Neural-network predictions for materials that may not exist (not first-principles results).

[ML-HSE06] Ba4Be2CdTeAs4 in R3, #146: predicted band gap E_g = 1.60 eV
[ML-r2SCAN] Y3NaF10 in Fm-3m, #225: predicted band gap E_g = 7.71 eV
[ML-r2SCAN+rVV10 with HSE06 band edges] film of magnesium tantalate (100) [P42/mnm] on potassium fluoride (100) [Fm-3m]: hole barrier from MgTa2O6 into KF = 0.37 eV
[ML-RPBE] Co2PTe2(0001) surface in P63/mmc, #194: OH adsorption energy (RPBE) = 1.56 eV